amorphous Ba24.6K16.6Hf9O47.3N2.5 was studied in ML-r2SCAN+rVV10 (remark: a learned potential made the glass), where its energy of formation ΔE_f equals -2.73 eV atom⁻¹.